Within ML-r2SCAN+rVV10, Na6GeSe4 [P21] is found to have a hole mass of 2.46 m_e.

Within ML-r2SCAN, NiCr2O7 [P2_1/c, No. 14] is found to have a hole mass of 9.7 m_e.

Within ML-r2SCAN, BaGa2Ge2O8 [C2/c, No. 15] is found to have a hole mass of 16.2 m_e.

Within ML-r2SCAN+rVV10, without spin-orbit coupling, averaged at 300 K, over all directions, CsAlS2 [I-42d] is found to have a mean hole mass of 1.95 mₑ.

NaLiPuS3 [P2_1/m, No. 11] was studied in ML-r2SCAN, where its hole mass equals 2.38 m_e.

Y4CoO8 [C2/c] was studied in ML-r2SCAN+U, where its hole mass equals 3.9 m_e.

Within ML-HSE06 with spin-orbit coupling where it matters, averaged at 300 K, over all directions, Mg4N2S [P2_1/c, No. 14] is found to have a mean hole mass in HSE06 of 1.77 mₑ.

Within ML-HSE06 with spin-orbit coupling where it matters, averaged at 300 K, over all directions, Ag2ZnSiSeS3 [Cm, No. 8] is found to have a mean hole mass in HSE06 of 0.92 mₑ.

TlGa2O4Cl [P4/mmm, No. 123] was studied in ML-r2SCAN, where its hole mass equals 1.64 m_e.

Within ML-r2SCAN, C2H6Te2 [C2/c, No. 15] is found to have a hole mass of 0.95 m_e.

Within ML-r2SCAN+rVV10, C22H17P [P21] is found to have a hole mass of 8.5 m_e.

AlSiAsSe [P3m1, No. 156] was studied in ML-r2SCAN+rVV10, where its hole mass equals 0.44 m_e.

Within ML-r2SCAN+rVV10, K4Li2WNiAs4 [I222, No. 23] is found to have a hole mass of 1.43 m_e.

Sr8Ti4Be2SnO20 [P-42_1m, No. 113] was studied in ML-r2SCAN, where its hole mass equals 2.42 m_e.

In6As10O23 [Cm, No. 8] was studied in ML-r2SCAN+rVV10, where its hole mass equals 3.8 m_e.

Within ML-r2SCAN+U, Ni3NbO6 [P2/c] is found to have a hole mass of 4.4 m_e.